Values estimated by a neural network for possibly hypothetical materials

[ML-r2SCAN+rVV10] film of CuAu₃(110) (Pm3̄m) on CdSnAs₂(110) (I4̄2d): interface dipole barrier = 0.24 eV
[ML-r2SCAN meta-GGA] Sc₂ZnSi₂Ge₂Mo₂ [P4/mbm]: hydrostatic bulk modulus = 136 GPa
[ML-r2SCAN meta-GGA] VRh4Zn2Sn [P4/mmm]: predicted band gap in the presence of spin-orbit coupling = 0.00 eV
[ML-r2SCAN meta-GGA] Au₂In₂Sb [Cmc2₁]: N(E_F) = 0.322 per eV per atom